Calculated results with some random noise added

According to approximate HSE06, Ti on the Al sublattice next to a single Zr atom replacing Al in α-Al2O3 has a transition level below conduction band (-1/-2) of 0.36 eV.
At the approximate HSE06 level, O on F's site next to a vacancy of Ca in CaF2 [Fm-3m] (remark: O_F–v_Ca(-3) may not be converged; O_F–v_Ca can rearrange into a lower defect) shows a charge transition level (-2/-3) below the conduction band minimum of 3.68 eV.